Surrogate-model predictions for materials that may not exist (not simulated directly):

compound; space group; functional; bulk modulus B_0 [GPa]
Sr₃Pd₈Au; R3̄m; ML-r2SCAN; 104
Y₆Ir₅Au; Cmmm; ML-r2SCAN; 131
ordered Sr₅Si₀.₄Ge₀.₆P₂; I4̄; ML-r2SCAN; 35.6
Cs₂NaAlP₂; Ibam; ML-r2SCAN+rVV10; 25.6
BaPtZr₂Si; I4mm; ML-r2SCAN; 74
Sr₄Al₃Te(HPO₄)₄(PO₄)₄·8H₂O; P1; ML-r2SCAN; 46.2
Pt2Cu3Al3; P4/mmm; ML-r2SCAN; 173
BiSb₃Cl₃; R3̄m; ML-r2SCAN+rVV10; 20.4
Ti₂CuSn₂HgPt₄; R3̄m; ML-PBEsol; 136
WO2(TeO3); P21/c; ML-r2SCAN+D4; 48.3
TlZnOF₃; Pmn2₁; ML-r2SCAN; 107
V₆AlSb; Amm2; ML-r2SCAN; 141